This document contains no calculations or measurements, only machine-learned estimates of what each named method would give. Some random noise has been added.

Based on estimated hybrid DFT (HSE06), the defect-pair binding energy (all species neutral, positive for attraction) for the first-neighbour pair formed by H occupying one Mo site and a single F adatom in MoTe2 monolayer is estimated at 1.33 eV.
In this work, the pairing energy for neutral pair from neutral constituents (positive = bound) for the Ba$_{B}$-Fe$_{i}$ associate in cubic boron arsenide (F$\bar{4}$3m) at the estimated hybrid DFT (HSE06) level is 2.4 eV.
Applied to Bi substituting for S directly beside a single W adatom in WS2 monolayer, estimated hybrid DFT (HSE06) gives the binding energy (drop in energy from two distant neutral defects to one neutral pair) as 1.25 eV.
Estimated hybrid DFT (HSE06) puts the E$_b$ (neutral pair from neutral constituents, > 0 is attractive) for a vacancy of C next to Nb on Si's site in 4H-SiC (P63mc) at 2.6 eV.
As for the In-on-W substitution and Ga substituting for W in adjacent positions in the WS2 monolayer lattice, the pair dissociation energy (energy needed to split the neutral pair into isolated neutral defects) with estimated hybrid DFT (HSE06) comes out at about 1.1 eV.
For the O-Ba pair (O_i–Ba_Al) in zinc-blende aluminium arsenide (#216), the estimated hybrid DFT (HSE06) pairing energy for neutral defects (isolated defects minus complex) is 1.2 eV.
We report the estimated hybrid DFT (HSE06) Eb (energy cost of separating the pair) for neutral pair from neutral constituents for P at the S position next to Ta in an interstitial position in tungstenite (WS2) (P63/mmc) as 2.2 eV.
[estimated hybrid DFT (HSE06)] The pair binding energy (neutral defects, positive means attraction) for a chromium–magnesium defect pair (Cr_B–Mg_B) in c-boron nitride is 0.67 eV.
The estimated hybrid DFT (HSE06) value of the neutral complex binding energy for a single O adatom as a nearest neighbour of the Sb-on-S substitution in WS2 monolayer is 0.82 eV.
We consider Bi on O's site next to interstitial Cr in β-Ga2O3 (C2/m), for which the estimated hybrid DFT (HSE06) E_bind (neutral pair from neutral constituents, isolated defects minus complex) is 1.27 eV.
The predicted E_bind (neutral pair from neutral constituents, positive = bound) for the (Au_i–Na_i) defect complex in GaSb-I, using estimated hybrid DFT (HSE06), is 0.8 eV.
